A fitted model's guesses for real and hypothetical materials (not first-principles results)

formula; space group; system; theory; remark; result
KZnInF6; Imma; -; ML-DFT-r2SCAN; -; effective hole mass along the crystallographic c axis 6.6 m0
Mg3TeO6; Pa-3; calculated at 300 K; ML-DFT-r2SCAN; -; percentage contribution of four-phonon processes to the scattering of heat-carrying phonons 2.90
La4Y2HfInN4O; P-3m1; -; ML-DFT-r2SCAN; -; product of bulk resistivity and mean free path (ρ0λ) along the optimal axis 20.5 ×10⁻¹⁶ Ω m²
CoIrF6; R-3; -; ML-r2SCAN+U and HSE06; -; band center of the strongest IR absorption 561 cm-1
Ta3InC; Cmcm; -; ML-DFT-r2SCAN; -; spectral reflectance R(λ) at 550 nm 50.3 %
Ba2Pt4RbAs3; P-4m2; -; ML-DFT-r2SCAN; -; real dielectric function ε1(633 nm) 3.4
amorphous Si-B-Al-O-N (cation ratio Si:B:Al = 67:23:10, N/(N+O) = 0.49); -; -; ML-r2SCAN with HSE06's shift; "a learned potential made the glass; this method failed a lab check"; n(633 nm) 1.742
CuY2S4; Im-3m; -; ML-r2SCAN+rVV10; -; spin polarization ratio at the Fermi energy (absolute value) 20.5 %
Tm2AlSe2BrCl4; P-1; -; ML-r2SCAN+rVV10 shifted to the HSE06 gap; -; refractive index n (λ = 589 nm) 2.04
cubic lithium antimonide (110) on cubic boron phosphide (111)B; -; -; ML-r2SCAN+rVV10 with HSE06 band edges; -; conduction-band edge of Li3Sb above that of BP -0.41 eV
MgZn; Pm-3m; -; ML-DFT-r2SCAN; -; lowest plasmon energy 11.6 eV
Ag3ScI6; P31m; -; ML-DFT-r2SCAN; -; maximum polar LO phonon wavenumber 231 cm-1
SrAg2S2; Pnma; -; ML-DFT-r2SCAN; -; density of states effective mass for electrons 0.239 m0
BiAs3S6; P2_1/m; -; ML-r2SCAN+rVV10; -; Pugh's ratio B/G 2.31
Sr2Ir3O8; R-3m; -; ML-DFT-r2SCAN; -; resistivity–mean free path product (ρλ) 88 ×10⁻¹⁶ Ω m²
Zr5H11CuNO7Se; P2_1; -; ML-r2SCAN+rVV10; -; cohesive energy per atom 4.99 eV atom⁻¹